compound; space group; functional; result
Rb₂Ge₄O₉; P6₃/mmc; ML-r2SCAN0; high-frequency relative permittivity 2.9
BaCdGe₂S₄; Cc; ML-DFT (r2SCAN); r2SCAN electronic dielectric constant 6.7